Surrogate-model predictions

surrogate HSE06 run on zinc-blende Si0.5Ge0.5 [#216], substitutional B impurity at the Ge site complexed with K at an interstitial site, ordered mixed crystal finished: binding energy of the complex for neutral defects (isolated defects minus complex) = 1.42 eV
estimated HSE06 run on ordered Hf0.5Zr0.5O2 [#7], substitutional B impurity at the Zr site complexed with a substitutional In impurity at the Zr site, ordered mixed crystal finished: binding energy of the complex for neutral defects (isolated defects minus complex) = 1.1 eV
surrogate HSE06 run on beta-gallia, substitutional Cl impurity at the O site complexed with a substitutional P impurity at the O site (remark: shallow levels aren't counted) finished: E(4+/5+) - E_VBM = 0.93 eV
ML-estimated HSE06 run on alpha-quartz SiO2 [P3221], Be on Si's site next to C on Si's site finished: binding energy of the complex for Fermi level at the valence band maximum (isolated defects minus complex) = 0.99 eV
ML-predicted HSE06 run on A-lanthanum(III) oxide, substitutional Ga impurity at the La site complexed with a La-site vacancy finished: binding energy of the complex for neutral defects (isolated defects minus complex) = 0.51 eV
surrogate HSE06 run on Si2N2O [Cmc21], Sn on Si's site next to a vacancy of O (remark: shallow levels aren't counted) finished: E(2−/−) - E_VBM = 4.83 eV
surrogate r2SCAN run on carbon (C) [#227], Cr_i migration, diamond-cubic, doubly positive finished: migration barrier = 2.43 eV
surrogate HSE06 run on diamond cubic Si [Fd-3m], interstitial Cr next to interstitial K (remark: shallow levels aren't counted) finished: E(+/2+) - E_VBM = 0.69 eV